These calculated values have been blurred a little, so none is exact

crystal; space group; case; method; remark; Em (3D) [eV]
SnO₂; No. 136; vacancy-mediated Y diffusion on the Sn sublattice, rutile, 5- charge state; approximate r2SCAN; "r2SCAN's barrier changed by -0.40 eV from the smaller supercell to the larger, so it may not be converged in the cell's size; The guest and the vacancy have formal charges of one sign, so they may repel, and be kept together only by the definition"; 2.69